ML-r2SCAN+rVV10 predicts that the Ti(0001)–ruthenium diboride-structured OsB2(210) interface (remark: this method failed a lab check) has an ideal work of separation of 5.23 J/m^2.
ML-r2SCAN+rVV10 gives TiN(001) on Al2O3(11−20) (corundum structure) (remark: this method failed a lab check) an ideal work of separation of 1.14 J/m^2.
ML-r2SCAN+rVV10 predicts that the CuAu(101)–shcherbinaite-structured V2O5(001) interface (remark: this method failed a lab check) has an ideal work of separation of 0.74 J/m^2.
ML-r2SCAN+rVV10 predicts that the Bi(0001)–Si3N4(0001) (β-silicon nitride type) interface (remark: this method failed a lab check) has an ideal work of separation of 0.41 J/m^2.
ML-r2SCAN+rVV10 predicts that the Bi(0001)–spinel-structured MgAl2O4(001) interface (remark: this method failed a lab check) has an ideal work of separation of 0.31 J/m^2.
ML-r2SCAN+rVV10 predicts that Cu3Au(111) on VC(001) (rock salt structure) (remark: this method failed a lab check) has an ideal work of separation of 2.14 J/m^2.
ML-r2SCAN+rVV10 gives the Sc(0001)–berlinite-structured AlPO4(10−12) interface (remark: this method failed a lab check) an ideal work of separation of 1.97 J/m^2.
ML-r2SCAN+rVV10 predicts that the Pt3Sn(111)–Ga2O3(0001) (corundum type) interface (remark: this method failed a lab check) has an ideal work of separation of 1.35 J/m^2.
ML-r2SCAN+rVV10 gives the Na(110)–orthorhombic perovskite-structured NaTaO3(010) interface (remark: this method failed a lab check) an ideal work of separation of 0.58 J/m^2.
ML-r2SCAN+rVV10 gives the Rh(001)–Si-terminated caesium chloride-structured RuSi(111) interface (remark: this method failed a lab check) an ideal work of separation of 4.49 J/m^2.
ML-r2SCAN+rVV10 gives the In(101)–orthorhombic perovskite-structured YAlO3(001) interface (remark: this method failed a lab check) an ideal work of separation of 0.73 J/m^2.
ML-r2SCAN+rVV10 gives the Tl(0001)–scheelite-structured SrMoO4(112) interface (remark: this method failed a lab check) an ideal work of separation of 0.41 J/m^2.
ML-r2SCAN+rVV10 gives Sb(0001) on Mo5Si3(101) (W5Si3 structure) (remark: this method failed a lab check) an ideal work of separation of 1.73 J/m^2.
ML-r2SCAN+rVV10 gives the Rh(001)–Si-terminated A15-structured V3Si(111) interface (remark: this method failed a lab check) an ideal work of separation of 5.34 J/m^2.
ML-r2SCAN+rVV10 gives Bi(0001) on N-ended Ta2N(11−21) (ε-Fe2N structure) (remark: this method failed a lab check) an ideal work of separation of 0.67 J/m^2.
ML-r2SCAN+rVV10 gives the Co(0001)–Mo-terminated A15-structured Mo3Si(110) interface (remark: this method failed a lab check) an ideal work of separation of 4.43 J/m^2.